Y2TiTe5 (No. 62), Ti_Y | ML-DD-RSH-CAM (remark: further charges may be stable) | ε(0/+) − Ev 0.05 eV
KNaTe (No. 62), I_Te | ML-hybrid DFT (HSE06) (remark: further charges may be stable) | ε(0/+) − Ev 2.89 eV
TlBeScS3 (No. 63), Cl_S | ML-r2SCAN+rVV10 with HSE06 band edges (remark: further charges may be stable) | ε(0/+) − Ev 2.34 eV
BiAlO3 (No. 2), Br_O | ML-r2SCAN with HSE06 band edges (remark: further charges may be stable) | ε(0/+) − Ev 3.39 eV
sodium magnesium phosphate (No. 14), Mg_Na | ML-hybrid DFT (HSE06) (remark: further charges may be stable) | ε(0/+) − Ev 6.10 eV
Ga2AlAs3 (Imm2), interstitial As | ML-r2SCAN with HSE06 band edges (remark: further charges may be stable) | ε(0/+) − Ev 0.71 eV
trigonal lead(IV) sulfide (PbS2) (#164), lead-site holmium | ML-r2SCAN+rVV10 with HSE06 band edges (remark: further charges may be stable; 4f levels left out) | ε(0/+) − Ev 0.48 eV
Al4SnO7 (No. 31), Ru_O | ML-r2SCAN with HSE06 band edges (remark: further charges may be stable) | ε(0/+) − Ev 1.66 eV
ordered Cd0.5Zn0.5S (No. 122), In_Cd | ML-hybrid DFT (HSE06) (remark: further charges may be stable) | ε(0/+) − Ev 2.61 eV
tetragonal terbium orthophosphate, Zr_Tb | ML-r2SCAN with HSE06 band edges (remark: further charges may be stable; 4f levels left out) | ε(0/+) − Ev 5.11 eV
InSCl (No. 129), Cl_S | ML-hybrid DFT (HSE06) (remark: further charges may be stable) | ε(0/+) − Ev 2.82 eV
Ga2GeO4Cl2 (No. 62), V_O | ML-DD-RSH-CAM (remark: further charges may be stable) | ε(0/+) − Ev 3.62 eV
InHf3N5 (C2/m), In on Hf's site | ML-r2SCAN with HSE06 band edges (remark: further charges may be stable) | ε(0/+) − Ev 0.05 eV
BMgVO5 (No. 14), B_Mg | ML-hybrid DFT (HSE06) (remark: further charges may be stable) | ε(0/+) − Ev 3.13 eV
TaVO5 (No. 14), O_i | ML-hybrid DFT (HSE06) (remark: further charges may be stable) | ε(0/+) − Ev 1.67 eV
MgSnAsP (No. 24), O_P | ML-r2SCAN+rVV10 with HSE06 band edges (remark: further charges may be stable) | ε(0/+) − Ev 0.59 eV
Ba3AsN (No. 194), N_i | ML-r2SCAN+rVV10 with HSE06 band edges (remark: further charges may be stable) | ε(0/+) − Ev 0.64 eV
Bi4Ge3O12 (I-43d), Sn on Bi's site | ML-DD-RSH-CAM (remark: further charges may be stable) | ε(0/+) − Ev 2.92 eV
sodium selenide (No. 225), Li_i | ML-r2SCAN+rVV10 with HSE06 band edges (remark: further charges may be stable) | ε(0/+) − Ev 2.97 eV
ZnPdF6 (No. 148), V_F | ML-hybrid DFT (HSE06) (remark: further charges may be stable) | ε(0/+) − Ev 1.17 eV
double perovskite Ca2ScSbO6, V_O | ML-r2SCAN with HSE06 band edges (remark: further charges may be stable) | ε(0/+) − Ev 2.84 eV
nickel pyrovanadate (No. 14), Ni_i | ML-r2SCAN with HSE06 band edges (remark: further charges may be stable) | ε(0/+) − Ev 3.00 eV
AgAlSe2 (Pna21), interstitial H | ML-DD-RSH-CAM (remark: further charges may be stable) | ε(0/+) − Ev 1.74 eV
Ra2PbThO6 (No. 148), Pb_Th | ML-r2SCAN with HSE06 band edges (remark: further charges may be stable) | ε(0/+) − Ev 0.69 eV